A fitted model's guesses:

When ruthenium aluminide (110) in contact with zinc fluoride (110) (rutile structure) is calculated with ML-r²SCAN+rVV10 (remark: this method failed a lab check), the W<sub>sep</sub> is 0.82 J m⁻².
When N on O's site in Sr2YTaO6 (P21/c) is calculated with ML-HSE (remark: further charges may be stable), the ε(0/-) − E<sub>v</sub> is 2.16 eV.
We ran ML-r²SCAN with HSE06 band edges on H in an interstitial position (H<sub>i</sub>) in CaB<sub>2</sub>C<sub>2</sub> (I4/mcm, no. 140) (remark: further charges may be stable) and found that its ε(+/0) − E<sub>v</sub> is 0.94 eV.
We ran ML-r²SCAN+rVV10 with HSE06 band edges on monolayer MoSe2 on W(100) (remark: this method failed a lab check) and found that its Φ<sub>Bn</sub> is 0.77 eV.
We ran ML-r²SCAN on non-crystalline Sc2O3-La2O3 (47 mol% La2O3, balance Sc2O3) (remark: a learned potential made the glass) and found that its static dielectric constant ε<sub>0</sub> is 23.6.
When paired Dy-on-Hf and Hf-on-Dy antisites in HfDy<sub>3</sub>Sb<sub>5</sub> (P6<sub>3</sub>/mcm, no. 193) (charge: 0) is calculated with ML-r²SCAN+rVV10, the antisite pair formation energy (nearby sites) is 1.40 eV.
When a neutral Pt vacancy (V<sub>Pt</sub>) in La<sub>4</sub>CuGe<sub>7</sub>Pt<sub>2</sub> (Pnma, no. 62) (Pt-rich limit) is calculated with ML-r²SCAN, the formation enthalpy is 2.65 eV.
When Ba2Sn3Hg4B18O36 (P2/m) is calculated with ML-r²SCAN, the electron band mass is 1.21 m_e.
When Ca<sub>2</sub>Cu<sub>3</sub>SbO<sub>6</sub> (R-3c, no. 167) is calculated with ML-HSE, the predicted electronic band gap is 2.78 eV.
We ran ML-r²SCAN on a (110)-oriented WMnBaKO<sub>5</sub>N surface (Imm2, no. 44) and found that its surface formation energy is 0.75 J m⁻².
We ran ML-r²SCAN with HSE06's shift on a-Zr<sub>20.1</sub>Ti<sub>10.7</sub>Ba<sub>3.8</sub>O<sub>65.4</sub> (remark: a learned potential made the glass; this method failed a lab check) and found that its predicted Tauc optical gap is 4.47 eV.
When H in an interstitial position (H<sub>i</sub>) in Al<sub>2</sub>CuAgS<sub>4</sub> (I-42m, no. 121) (under the most favorable growth conditions for the defect) is calculated with ML-r²SCAN with HSE06 band edges (remark: further charges may be stable), the formation energy ΔE<sub>f</sub> with the Fermi level at the center of the bandgap is 1.85 eV.
When CuVPO<sub>6</sub> (C2/m, no. 12) is calculated with ML-r²SCAN and HSE06, the electronic dielectric constant is 3.95.
When the Al<sub>0.8125</sub>In<sub>0.1875</sub>Sb/AlSb<sub>0.6875</sub>As<sub>0.3125</sub> interface, strained to GaSb (001) is calculated with ML-HSE06+SOC (remark: this method failed a lab check), the conduction band offset of AlAs<sub>0.3125</sub>Sb<sub>0.6875</sub> with respect to In<sub>0.1875</sub>Al<sub>0.8125</sub>Sb is -0.21 eV.
When a-GeSeS (atomic ratio Ge:Se:S = 22:59:19) is calculated with an ML model of a learned potential, the ρ is 3.55 g/cm³.
When In<sub>3</sub>F<sub>8</sub> (Cc, no. 9) is calculated with ML-r²SCAN, the optical dielectric constant calculated with r2SCAN is 2.81.
We ran an ML model of the study of a defect (r²SCAN+rVV10, against HSE06's band edges) on Zr in an interstitial position (Zr<sub>i</sub>) in AgK<sub>3</sub>O (Cm, no. 8) (remark: further charges may be stable) and found that its ΔE<sub>f</sub> of the defect at midgap under optimal growth conditions for its formation is 5.17 eV.
We ran ML-r²SCAN+rVV10 on Zr<sub>2</sub>BiO<sub>2</sub> (I4/mmm, no. 139) and found that its elastic shear modulus is 70 GPa.
We ran ML-r²SCAN on Ta<sub>15</sub>Zn<sub>32</sub>BiO<sub>72</sub> (P3, no. 143) and found that its effective mass (holes) is 6.1 m_e.
When Cd2OTe (P3m1) is calculated with ML-r²SCAN+rVV10, the κ<sub>L</sub> (avg., isotopically pure, 300 K, r2SCAN-BTE) is 2.35 W/(m K).
When RhCrMgS<sub>4</sub> (Imma, no. 74) is calculated with ML-r²SCAN, the bulk modulus is 95 GPa.
When the GaP<sub>0.25</sub>As<sub>0.75</sub>/Al<sub>0.6875</sub>In<sub>0.3125</sub>As interface, strained to GaAs (001) is calculated with ML-HSE06+SOC (remark: this method failed a lab check), the conduction band offset of In<sub>0.3125</sub>Al<sub>0.6875</sub>As with respect to GaAs<sub>0.75</sub>P<sub>0.25</sub> is 0.06 eV.
We ran an ML model of a dielectric-dependent hybrid+SOC on the β-Ga<sub>1.5</sub>In<sub>0.5</sub>O<sub>3</sub>/β-In<sub>0.5</sub>Al<sub>0.5</sub>GaO<sub>3</sub> interface, strained to β-Ga<sub>2</sub>O<sub>3</sub> (−201) (remark: this method failed a lab check) and found that its valence band offset of β-In<sub>0.5</sub>Ga<sub>1.5</sub>O<sub>3</sub> with respect to β-Al<sub>0.5</sub>In<sub>0.5</sub>GaO<sub>3</sub> is -0.08 eV.
When a trinickel phosphide (110) contact to tricalcium tungstate (001) is calculated with ML-r²SCAN+rVV10 with HSE06 band edges (remark: this method failed a lab check), the Φ<sub>Bn</sub> is 1.18 eV.